Machine-learning estimates, not calculations

Compound  Functional  Remark  Result
film of trigonal Ti6O(0001) on cubic YPt3(111)  ML-r²SCAN+rVV10  -  work of separation per unit area 5.11 J m⁻²
film of cubic AuZn(100) on orthorhombic BaPdS2(110)  ML-r²SCAN+rVV10  this method failed a lab check: work of separation  work of separation per unit area 1 J m⁻²
I4/mmm WSi2(001) on Cmcm Fe3Al2Si4(001)  ML-r²SCAN+rVV10  -  work of separation per unit area 3.9 J m⁻²
film of fcc Cu(100) on tetragonal Hf2Ge(112)  ML-r²SCAN+rVV10  -  work of separation per unit area 3.28 J m⁻²
film of cubic YIr2(100) on face-centered cubic Ni(100)  ML-r²SCAN+rVV10  -  work of separation per unit area 3.86 J m⁻²
NiAl(110) on HfSi(111) (FeB structure)  ML-r²SCAN+rVV10  this method has passed no lab check, and failed one on pairs that react  interface separation energy 2.85 J m⁻²
film of WC-type MoP(10-10) on orthorhombic Cu3Sn(001)  ML-r²SCAN+rVV10  -  work of separation per unit area 1.65 J m⁻²
film of cubic TlBr(110) on cubic Rb2PtCl6(110)  ML-r²SCAN+rVV10  -  work of separation per unit area 0.21 J m⁻²
film of cubic NiMnSb(100) on face-centered cubic Ag(111)  ML-r²SCAN+rVV10  -  work of separation per unit area 2.23 J m⁻²
film of face-centered cubic Ni(100) on tetragonal Zr2Si(101)  ML-r²SCAN+rVV10  -  work of separation per unit area 3.85 J m⁻²
film of monoclinic Ga2Se3(010) on tetragonal Si3Ge(112) [diamond structure (110)]  ML-r²SCAN+rVV10  -  work of separation per unit area 1.7 J m⁻²
Pa-3 RuSe2(100) on P4/nmm BaHCl(101)  ML-r²SCAN+rVV10  -  work of separation per unit area 1.04 J m⁻²
film of monoclinic Nb6C5(11-1) on orthorhombic Mo2C(010)  ML-r²SCAN+rVV10  -  work of separation per unit area 4.59 J m⁻²
Pm-3m SmRh(110) on P6/mmm YbSi2(10-11)  ML-r²SCAN+rVV10  -  work of separation per unit area 2.36 J m⁻²
film of hexagonal Ru(10-10) on monoclinic GdNbO4(110)  ML-r²SCAN+rVV10  this method failed a lab check: work of separation  work of separation per unit area 1.35 J m⁻²
P63/mmc Zr(10-10) on Pm-3n Nb3Te(100)  ML-r²SCAN+rVV10  -  work of separation per unit area 4.13 J m⁻²
film of orthorhombic NiGe(101) on scheelite-type SrZnF4(112)  ML-r²SCAN+rVV10  this method failed a lab check: work of separation  work of separation per unit area 0.78 J m⁻²
film of hexagonal Ru(10-11) on orthorhombic PtF4(010)  ML-r²SCAN+rVV10  this method failed a lab check: work of separation  work of separation per unit area 3.07 J m⁻²
CuPd(110)/Sn-terminated Zr2SnC(0001)  ML-r²SCAN+rVV10  this method has passed no lab check, and failed one on pairs that react  interface separation energy 3.16 J m⁻²
P-6m2 ZrTe(11-20) on R-3 YI3(0001)  ML-r²SCAN+rVV10  this method failed a lab check: work of separation  work of separation per unit area 0.37 J m⁻²
film of trigonal SrZn2As2(0001) on trigonal Er2O2Se(0001)  ML-r²SCAN+rVV10  -  work of separation per unit area 0.83 J m⁻²
film of cubic HoTl(111) on fcc Pb(111)  ML-r²SCAN+rVV10  -  work of separation per unit area 1.44 J m⁻²
Re(0001)/V-terminated V3Si(001)  ML-r²SCAN+rVV10  this method has passed no lab check, and failed one on pairs that react  interface separation energy 4.87 J m⁻²
film of trigonal Ag2BaS2(0001) on hexagonal ZnS(10-10)  ML-r²SCAN+rVV10  -  work of separation per unit area 0.58 J m⁻²